All results below come from a machine-learned surrogate that estimates what the named method would give; none is a calculation or measurement. Some random noise has been added.

Within the ML-estimated HSE06 approximation, the binding energy (drop in energy from two distant neutral defects to one neutral pair) for rock-salt MgO with the Cr interstitial sitting right next to the Cl interstitial takes the value 6.9 eV.
[ML-estimated r2SCAN] The work of separation for NiAl(110) in contact with FeB-type TiB(210) across an interface containing N at a coverage of 1/4 ML (remark: not checked against measurements) is about 1.66 J/m2.
The ML-estimated r2SCAN value of the segregation energy (best interface site versus semiconductor bulk, negative values favour pile-up) for Zn substituting for Si at the buried interface of PtIn2 (relaxed from COD 9009697)-covered Si(111) (remark: an idealized interface) is about -1.76 eV.
For an interface holding 1/3 ML of Cl between Ca(001) and Ga2O3(100) (β-gallia structure) (remark: this method failed a lab check: a work of adhesion's change between two substrates), the impurity-modified work of separation expected from ML-estimated r2SCAN+rVV10 is 1.6 J/m².
